All values below are estimates from a machine-learned model of what the named method would give, not calculations or measurements. Some random noise has been added.

In this work, the binding energy for a single Mg atom replacing Si adjacent to the O_Si substitutional defect in Si (Fd-3m) (remark: all defects neutral) at the ML-predicted HSE06 level is about 2.99 eV.
Turning to the 1NN complex of As at a site normally held by Si with Ag on the Si sublattice in SiGe (F-43m), the ML-predicted HSE06 pair binding strength (energy by which the neutral pair lies below its separate neutral constituents) amounts to 1.1 eV.
For the total cluster binding energy of a dopant-vacancy complex of composition Te3NV in Si (remark: all defects neutral), ML-predicted HSE06 yields about 10.9 eV.
Method: ML-predicted HSE06; property: full dissociation energy (cost of separating the cluster into a vacancy and individual dopants, all neutral); structure: a dopant-vacancy complex of composition MgSbV in Si (Fd-3m); value: 4.26 eV.
Method: ML-predicted HSE06; property: defect-pair binding energy; structure: C substituting for Ge and Ga at a site normally held by Ge on neighbouring sites in germanium (remark: all defects neutral); value: 0.5 eV.
The entry for Zr at a site normally held by Si and Br occupying one Si site on neighbouring sites in SiGe, ordered as zinc blende (the real alloy is random) records the ML-predicted HSE06 binding energy (separated minus paired, all defects neutral) as 1.0 eV.
With exchange and correlation described by ML-predicted HSE06, the total association energy (energy released when the vacancy and all dopants come together, all species neutral) for the vacancy-dopant cluster SBV in silicon is 3.57 eV.
This section concerns C substituting for Si and an interstitial W atom in adjacent positions in the SiGe, ordered as zinc blende (the real alloy is random) lattice, whose neutral-state binding energy in ML-predicted HSE06 is 0.47 eV.
For a complex of H on the Si sublattice and Ni at a site normally held by Si at nearest-neighbour separation in SiGe, ordered as zinc blende (the real alloy is random), the ML-predicted HSE06 pair stabilization energy (energy saved by combining two neutral defects into a neutral complex) is about 0.6 eV.
The value we adopt for the ML-predicted HSE06 neutral-state binding energy of a complex of Mo at a site normally held by Si and an interstitial Ag atom at nearest-neighbour separation in Si is 3.13 eV.
For the complex binding energy (sum of the two neutral formation energies minus that of the neutral pair) for a single Ag interstitial and interstitial Ag side by side in SiGe, ordered as zinc blende (the real alloy is random), the ML-predicted HSE06 value is 0.4 eV.
The predicted pair dissociation energy (energy needed to split the neutral pair into isolated neutral defects) for a complex of a single F interstitial and an extra F atom between lattice sites at nearest-neighbour separation in SiGe, using ML-predicted HSE06, is 1.2 eV.
The value we adopt for the ML-predicted HSE06 pair binding energy (neutral charge states, negative if unbound) of one Nb atom in place of a host Ge atom in the first coordination shell of a substitutional Bi atom in germanium is about 1.26 eV.
The ML-predicted HSE06 number for the binding energy (neutral pair relative to its separate neutral parts, positive if bound) of the 1NN complex of Ba at a site normally held by Ge with vanadium substituting for Ge in SiGe is 1.70 eV.
For Ge containing an extra S atom between lattice sites attached to the vacancy-dopant cluster NV, we find the ML-predicted HSE06 capture energy (drop in energy on adding one neutral interstitial to the neutral cluster) to be 4.0 eV.
Entry for Fe at an interstitial site immediately neighbouring Mg on a host lattice site in Ge (Fd-3m): ML-predicted HSE06 pair binding energy (energy of the isolated neutral defects minus that of the neutral pair) = 1.6 eV.
